Estimates, from a fitted model

Columns: ML-estimated indentation hardness [GPa]; ML-estimated total thermal conductivity [W/m·K]; ML-estimated formation energy [eV/atom]; ML-estimated modulus of rigidity [GPa]; ML-estimated mean atomic volume [Å³]
Sr$_2$CdSbP 3.1 1.1 -0.95 25 30.0
CrMnFeCo$_{0.9}$Ru$_{0.1}$Ni 1.6 19 -0.09 77 12.00
Hf$_{0.96}$Zr$_{0.04}$C$_{0.97}$ 28 34 -1.09 190 12.80
Pb$_{0.84}$Fe$_{0.07}$Nb$_{1.93}$Ti$_{0.16}$Ta$_{0.01}$O$_6$ 4.9 1.4 -2.57 51 13.27
PbS$_{0.4}$Se$_{0.6}$ 0.61 1.3 -0.50 27 27.7
Br$_5$Mn$_3$ 0.9 1.9 -1.21 10 26.7
W$_{0.5}$Nb$_{0.5}$Si$_{4.2}$ 11 19 -0.29 140 14.31
TiCu12 4.4 54 0.00 51 12.09